These calculated values have been blurred a little, so none is exact.

The entry for the Fe$_\text{Ga}$-S$_\text{O}$ associate in β-gallium(III) oxide (C2/m) (remark: Fe_Ga–S_O(+5) may not be converged; Fe_Ga–S_O(+4) may not be converged; the host may rearrange around Fe_Ga–S_O(+5)) records the approximate hybrid DFT (HSE06) (5+/4+) charge transition level above the VBM as 0.7 eV.
Property: (0/1-) charge transition level above the VBM; system: the Al$_\text{B}$-V$_\text{N}$ associate in h-boron nitride (P6$_3$/mmc) (remark: Al_B–v_N(-1) has rearranged away from the named sites); approximate DFT (r2SCAN) value: 3.6 eV.
Evaluating the (5+/3+) charge transition level above the VBM for Ag on Zn's site next to S on O's site in wurtzite ZnO (P63mc) (remark: Ag_Zn–S_O(+5) can rearrange into a lower defect; Ag_Zn–S_O(+5) has rearranged away from the named sites; the host may rearrange around Ag_Zn–S_O(+5); Ag_Zn–S_O(+5) may not be converged) with approximate DFT (r2SCAN) gives -0.2 eV.
For a system consisting of the Si$_\text{Al}$-V$_\text{O}$ associate in theta-aluminum oxide (C2/m) (remark: Si_Al–v_O(-4) can rearrange into a lower defect; some electrons of Si_Al–v_O(-4) may be the host's own; Si_Al–v_O(-4) may not be converged), the approximate DFT (r2SCAN) (1-/4-) charge transition level above the VBM is about 5.42 eV.
Method: approximate hybrid DFT (HSE06); property: (1-/2-) charge transition level above the VBM; structure: the C$_\text{S}$-V$_\text{Mo}$ associate in molybdenite (molybdenum disulphide) (P6$_3$/mmc) (remark: C_S–v_Mo(-2) can rearrange into a lower defect; C_S–v_Mo can rearrange into a lower defect); value: 1.57 eV.
If approximate DFT (r2SCAN) is used for the Hf$_\text{Al}$-Hf$_\text{Al}$ associate in corundum (aluminum oxide), the resulting (1+/0) charge transition level above the VBM is about 5.40 eV.
Q: What is the approximate DFT (r2SCAN) (1-/2-) charge transition level above the VBM for V$_\text{O}$ in baddeleyite (zirconium dioxide) (remark: at or just beyond a band edge in HSE06)? A: about 4.2 eV.
Density functional theory with approximate hybrid DFT (HSE06) puts the (0/2-) charge transition level above the VBM for the Sc$_\text{Zr}$-H$_\text{i}$ associate in baddeleyite (zirconium dioxide) at about 4.53 eV.
According to approximate hybrid DFT (HSE06), the (2+/1+) charge transition level above the VBM for Hf on Ge's site next to Y on Ge's site in α-quartz GeO2 (P3121) (remark: the host may rearrange around Hf_Ge–Y_Ge(+1); a lower state of Hf_Ge–Y_Ge(+1) may be missing; the host may rearrange around Hf_Ge–Y_Ge(+2)) equals 0.55 eV.
Based on approximate PBE0, the (1+/0) charge transition level above the VBM for Sc vacancy in cubic Sc2O3 (Ia-3) (remark: the host may rearrange around v_Sc(+1)) is estimated at 1.7 eV.
Density functional theory with approximate hybrid DFT (HSE06) puts the (0/1-) charge transition level above the VBM for the Si$_\text{Y}$-Zr$_\text{Y}$ associate in cubic yttria at 5.0 eV.
Within the approximate hybrid DFT (HSE06) approximation, the (5+/3+) charge transition level above the VBM for the S$_\text{O}$-Ga$_\text{i}$ associate in monoclinic gallium(III) oxide (remark: S_O–Ga_i(+5) may not be converged; S_O–Ga_i(+3) may not be converged) takes the value 0.8 eV.
We report the approximate hybrid DFT (HSE06) (0/1-) charge transition level above the VBM for the Zn$_\text{Sn}$-H$_\text{i}$ associate in cassiterite (tin dioxide) as about 1.4 eV.
If you need the (1-/2-) charge transition level above the VBM for the La$_\text{Zr}$-Ti$_\text{Hf}$ associate in HZO (Pc, an ordered alloy), approximate hybrid DFT (HSE06) gives about 3.59 eV.
The table lists the approximate hybrid DFT (HSE06) (1-/2-) charge transition level above the VBM for the Al$_\text{Sc}$-V$_\text{O}$ associate in bixbyite scandia (remark: at or just beyond a band edge in HSE06) as 5.8 eV.
Approximate DFT (r2SCAN) puts the (3+/1+) charge transition level above the VBM for the Ta$_\text{Sn}$-V$_\text{O}$ associate in rutile tin dioxide at 0.99 eV.
